Estimated by a model fitted to DFT

## α-quartz SiO2, Hf substituting for Si paired with S on the O site
ML-HSE06 results
remark: shallow levels aren't counted
(+3/+2) level measured from the valence band maximum: 0.47 eV

## α-Al2O3, S_O-O_i pair
estimated HSE06 results
remark: shallow levels aren't counted
transition level above valence band (+1/0): 2.33 eV

## ZB InP, La_In-V_In complex
surrogate HSE06 results
remark: shallow levels aren't counted
ε(-1/-2) referenced to the valence band edge: 0.77 eV

## rhombohedral LaAlO3 (R-3c), missing Al atom next to a La vacancy
surrogate HSE06 results
remark: shallow levels aren't counted
transition level above valence band (-3/-4): 1.61 eV

## monoclinic HfO2, Fe on Hf's site next to Lu on Hf's site
ML-HSE06 results
remark: shallow levels aren't counted
-1/-2 ionization level above the VBM: 1.44 eV

## SiGe, ordered as zinc blende (the real alloy is random), complex of Be on the Si site and an In_Ge substitution
ML-estimated HSE06 results
remark: shallow levels aren't counted
-2/-3 ionization level above the VBM: 0.63 eV

## monoclinic Ga2O3, W on Ga's site next to interstitial O
ML-HSE06 results
remark: shallow levels aren't counted
transition level above valence band (+3/+1): 1.48 eV

## 3C-SiC, Ag substituting for C paired with Ge at a Si site
ML-estimated HSE06 results
remark: shallow levels aren't counted
transition level above valence band (-2/-3): 2.2 eV